Estimates for ideal, clean interfaces

1. tantalum monoboride (111) grown on Ba3SnO(100): estimated r²SCAN+rVV10 work of separation 1.7 J/m²
2. rubidium azide (100) grown on Zr2N2S(0001): estimated r²SCAN+rVV10 work of separation 0.5 J/m²
3. P63/mmc Ti3SiC2(0001) on Fd-3m LaRu2(110): estimated r²SCAN+rVV10 work of separation 5 J/m²
4. erbium(10-10) grown on barium orthoplumbate (001): estimated r²SCAN+rVV10 (remark: this method failed a lab check: work of separation) work of separation 3.3 J/m²
5. pentamolybdenum trisilicide (100) grown on dicalcium silicide (001): estimated r²SCAN+rVV10 (remark: this method failed a lab check: work of separation) work of separation 2.1 J/m²
6. tantalum diarsenide (20-1) grown on Ti5Se4(110): estimated r²SCAN+rVV10 work of separation 1.7 J/m²
7. Fm-3m HfN(100) on Cmc21 WP2(010): estimated r²SCAN+rVV10 work of separation 2.1 J/m²
8. palladium ditelluride (0001) grown on rhombohedral alumina(0001): estimated r²SCAN+rVV10 (remark: this method failed a lab check: work of separation) work of separation 0.5 J/m²
9. ditantalum boride (001) grown on A15 tungsten(100): estimated r²SCAN+rVV10 work of separation 6.2 J/m²
10. P63/mmc InSe(0001) on Cmcm CaSO4(001): estimated r²SCAN+rVV10 work of separation 0.2 J/m²
11. ruthenium aluminide (110) grown on LiC(011): estimated r²SCAN+rVV10 (remark: this method failed a lab check: work of separation) work of separation 2.3 J/m²
12. I41/amd GdVO4(100) on Fm-3m Xe(111): estimated r²SCAN+rVV10 work of separation 0.2 J/m²
13. zinc thiogallate (100) grown on lithium peroxide (0001): estimated r²SCAN+rVV10 work of separation 0.4 J/m²
14. Sr3Sn2O7(100) grown on CZTSe(100): estimated r²SCAN+rVV10 work of separation 0.4 J/m²
15. Zr5Te4(110) grown on SrCaGe(101): estimated r²SCAN+rVV10 (remark: this method failed a lab check: work of separation) work of separation 0.9 J/m²
16. body-centered cubic tungsten(100) grown on NbGa3(001): estimated r²SCAN+rVV10 work of separation 4.7 J/m²
17. CuAu(101) on ZrN(001) (rock salt structure): estimated r²SCAN+rVV10 (remark: this method has passed no lab check, and failed one on pairs that react) work of separation 2.3 J/m²
18. tungsten carbide (10-10) grown on lanthanum tristannide (110): estimated r²SCAN+rVV10 work of separation 2.3 J/m²
19. scandium digermanide (010) grown on zinc telluride (110): estimated r²SCAN+rVV10 (remark: this method failed a lab check: work of separation) work of separation 1 J/m²
20. ZrIr3(100) grown on PtTe(0001): estimated r²SCAN+rVV10 work of separation 2.6 J/m²
21. Zr2InN(0001) grown on Zr5Al3C(0001): estimated r²SCAN+rVV10 work of separation 3.5 J/m²
22. yttrium tetraboride (100) grown on potassium hexachloropalladate(IV) (111): estimated r²SCAN+rVV10 (remark: this method failed a lab check: work of separation) work of separation 1.6 J/m²
23. Pm-3m TmAu(110) on Pm-3m PbTiO3(110): estimated r²SCAN+rVV10 (remark: this method failed a lab check: work of separation) work of separation 2.3 J/m²
24. potassium(110) grown on dicalcium aluminate (010): estimated r²SCAN+rVV10 (remark: this method failed a lab check: work of separation) work of separation 0.7 J/m²